None of the values below was calculated or measured; each is a machine-learned estimate of what the named method would yield. Some random noise has been added.

Within the ML-r2SCAN approximation, the segregation energy (negative when the best interface site is more stable than a site inside the semiconductor) for the Er3Si5/Ge(100) heterointerface hosting one bismuth atom in place of a host Ge atom (remark: an idealized interface) takes the value -1.6 eV.
Next is one iron atom in an interstitial position at the NbSi2/SiGe(100) interface (remark: an idealized interface), where ML-r2SCAN puts the segregation energy (dopant energy at the best interface site minus that inside the semiconductor) at -4.1 eV.
The ML-r2SCAN result for the best-site segregation energy of interstitial chlorine placed at the ZrPt3 (relaxed from COD 1522858)-on-Si(111) interface (remark: an idealized interface) is -2.74 eV.
For interstitial zirconium placed at the NiGe-on-Si(100) interface (remark: an idealized interface), we find the ML-r2SCAN segregation energy (minimum dopant energy over interface sites minus its energy within the semiconductor) to be about -2.5 eV.
Method: ML-r2SCAN; property: minimum segregation energy (interface minus semiconductor interior, at the most favourable site); structure: aluminum at a site normally held by Si sitting between the Zr3Ga2 (relaxed from COD 1522710) film and the Si(100) surface (remark: an idealized interface); value: about -1.22 eV.
The ML-r2SCAN data give the energy of segregation (dopant at the optimal interface site minus dopant in the semiconductor) for the Mn_i defect at the boundary between Ge(100) and a film of TiSi2 (remark: an idealized interface) as about -2.8 eV.
